Estimates, from a fitted model

The ML-estimated microhardness of Nb0.84Ta0.16 (room temperature) is 143 HV.